junction between InP and Al₀.₈₁₂₅Ga₀.₁₈₇₅As₀.₃₇₅Sb₀.₆₂₅, coherently strained to (001)-oriented InP by ML-HSE06 + spin-orbit coupling (remark: this method failed a lab check) => CBM of Al₀.₈₁₂₅Ga₀.₁₈₇₅As₀.₃₇₅Sb₀.₆₂₅ relative to InP 0.68 eV